Machine-learning estimates, not calculations

cubic Cu3Au(100) grown on cubic CdS(100) by ML-predicted r²SCAN+rVV10 (remark: this method failed a lab check: work of separation) → ideal work of separation (W_sep) 2.06 J m⁻²
Ca(111) on TiSi2(010) (C54 structure) by ML-predicted r²SCAN+rVV10 (remark: this method has passed no lab check, and failed one on pairs that react) → separation work 2.03 J m⁻²
cubic Ta3Al2C(110) grown on trigonal CaZn2As2(0001) by ML-predicted r²SCAN+rVV10 (remark: this method failed a lab check: work of separation) → ideal work of separation (W_sep) 2.27 J m⁻²
cubic TmAu(111) grown on trigonal SrMg2Bi2(10-11) by ML-predicted r²SCAN+rVV10 (remark: this method failed a lab check: work of separation) → ideal work of separation (W_sep) 1.39 J m⁻²
hexagonal WC(10-10) grown on cubic MgSe2(100) by ML-predicted r²SCAN+rVV10 (remark: this method failed a lab check: work of separation) → ideal work of separation (W_sep) 1.1 J m⁻²
CsCl-type NdZn(100) grown on cubic Si(100) by ML-predicted r²SCAN+rVV10 (remark: this method failed a lab check: work of separation) → ideal work of separation (W_sep) 2.59 J m⁻²
interface between Ni(001) and GeO2(0001) (quartz type) by ML-predicted r²SCAN+rVV10 (remark: this method failed a lab check: a work of adhesion's change between two substrates) → separation work 0.63 J m⁻²
P-6m2 ZrTe(10-10) on Cmce CoGe2(201) by ML-predicted r²SCAN+rVV10 → ideal work of separation (W_sep) 0.82 J m⁻²
orthorhombic Ni3B(010) grown on bcc Na(110) by ML-predicted r²SCAN+rVV10 → ideal work of separation (W_sep) 1.72 J m⁻²
orthorhombic NiSi(111) grown on fcc Al(111) by ML-predicted r²SCAN+rVV10 → ideal work of separation (W_sep) 3.08 J m⁻²
rhombohedral Bi2Te3(0001) grown on rhombohedral CaSnF6(11-20) by ML-predicted r²SCAN+rVV10 → ideal work of separation (W_sep) 0.19 J m⁻²
anti-ThCr2Si2-type Gd2BiO2(001) grown on orthorhombic BaAu2P4(001) by ML-predicted r²SCAN+rVV10 (remark: this method failed a lab check: work of separation) → ideal work of separation (W_sep) 2.43 J m⁻²
tetragonal Y2BiO2(001) grown on tetragonal Ba2ZrO4(001) by ML-predicted r²SCAN+rVV10 (remark: this method failed a lab check: work of separation) → ideal work of separation (W_sep) 0.49 J m⁻²
hexagonal MgB2(10-10) grown on cubic ZnS(110) by ML-predicted r²SCAN+rVV10 (remark: this method failed a lab check: work of separation) → ideal work of separation (W_sep) 1.24 J m⁻²
orthorhombic W2C(111) grown on tetragonal MoO2(001) by ML-predicted r²SCAN+rVV10 → ideal work of separation (W_sep) 2.96 J m⁻²
CaFe2O4-type SrY2O4(001) grown on orthorhombic InBr(010) by ML-predicted r²SCAN+rVV10 → ideal work of separation (W_sep) 0.65 J m⁻²
P63/mmc Re(0001) on P4/mbm YB4(001) by ML-predicted r²SCAN+rVV10 → ideal work of separation (W_sep) 3.78 J m⁻²
I4/mmm Pt2Si(100) on Pm-3m CsPbCl3(100) by ML-predicted r²SCAN+rVV10 (remark: this method failed a lab check: work of separation) → ideal work of separation (W_sep) 0.67 J m⁻²
tetragonal HfH2(101) grown on monoclinic Ag2ZnSiO4(010) by ML-predicted r²SCAN+rVV10 (remark: this method failed a lab check: work of separation) → ideal work of separation (W_sep) 2.39 J m⁻²
cubic YZn(110) grown on cubic Ca(111) by ML-predicted r²SCAN+rVV10 → ideal work of separation (W_sep) 1.46 J m⁻²
Pnma Sb2Se3(101) on F-43m InP(100) by ML-predicted r²SCAN+rVV10 → ideal work of separation (W_sep) 0.63 J m⁻²
cubic SrPd2(110) grown on cubic ScPt3(100) by ML-predicted r²SCAN+rVV10 → ideal work of separation (W_sep) 2.91 J m⁻²
trigonal MgBr2(0001) grown on cubic SnTe(111) by ML-predicted r²SCAN+rVV10 → ideal work of separation (W_sep) 0.16 J m⁻²
P42/mnm MoO2(001) on I4/mcm Ta2Ni(101) by ML-predicted r²SCAN+rVV10 → ideal work of separation (W_sep) 3.99 J m⁻²